Surrogate-model predictions

film of YGe(010) on CsBr(110); estimated r2SCAN+rVV10 (remark: this method failed a lab check: work of separation); work of separation: 0.48 J/m²